# A fitted model's guesses for materials that may not exist

Task: estimate the ML-r2SCAN+rVV10 result for non-crystalline As$_{33}$S$_{67}$ (at.%) (remark: a learned potential made the glass).
Answer: density 2.88 g/cm³

Q: What does ML-r2SCAN+rVV10 give for amorphous Al89Ca11 oxide (remark: a learned potential made the glass)?
A: The density is 3.09 g/cm³.